Learned estimates of DFT results (not simulated directly)

crystal & symmetry & case & theory & remark & (0/1-) acceptor level above the valence band [eV] \\
\hline
lithium gallium tungsten oxide (LiGaW$_2$O$_8$) & P2/c & chlorine dopant on an oxygen site (Cl$_\text{O}$) & ML-DFT-HSE06 & further charges may be stable & 4.21 \\
copper cadmium germanium sulfide & Pmn2$_1$ & gallium dopant on a germanium site (Ga$_\text{Ge}$) & ML-DFT-HSE06 & further charges may be stable & 0.08 \\
Tc4Mo6Se15O5 & Cc & O on Mo's site & ML-r2SCAN+rVV10 with HSE06 band edges & further charges may be stable & 0.76 \\
aluminum gallium phosphide (AlGa$_2$P$_3$) & P$\bar{1}$ & native phosphorus interstitial (P$_\text{i}$) & ML-r2SCAN with HSE06 band edges & further charges may be stable & 1.19 \\
cadmium telluride & F$\bar{4}$3m & platinum dopant on a tellurium site (Pt$_\text{Te}$) & ML-r2SCAN+rVV10 with HSE06 band edges & further charges may be stable & 0.84 \\
lutetium gallium aluminum phosphide (LuGa$_{11}$Al$_4$P$_{16}$) & I$\bar{4}$2m & selenium dopant on a phosphorus site (Se$_\text{P}$) & ML-DFT-HSE06 & further charges may be stable & 2.36 \\
BeZnSi$_2$P$_4$ & I$\bar{4}$ & lithium dopant on a zinc site (Li$_\text{Zn}$) & ML-DD-RSH-CAM & further charges may be stable & 0.06 \\
barium gallium selenide (Ba$_2$Ga$_2$Se$_5$) & Pbca & barium-site vacancy (V$_\text{Ba}$) & ML-r2SCAN with HSE06 band edges & further charges may be stable & 0.65 \\
silver aluminum sulfide & Pna2$_1$ & magnesium dopant on an aluminum site (Mg$_\text{Al}$) & ML-r2SCAN with HSE06 band edges & further charges may be stable & 0.47 \\
zircon-type titanium orthosilicate & - & nickel dopant on a titanium site (Ni$_\text{Ti}$) & ML-DFT-r2SCAN & further charges may be stable & 0.99 \\
In$_2$Te$_2$Mo$_2$WSe$_7$ & P2$_1$ & nitrogen dopant on a molybdenum site (N$_\text{Mo}$) & ML-DFT-HSE06 & further charges may be stable & 0.67 \\
LaGaTeO$_6$ & Pna2$_1$ & hydrogen interstitial (H$_\text{i}$) & ML-DFT-HSE06 & further charges may be stable & 3.70 \\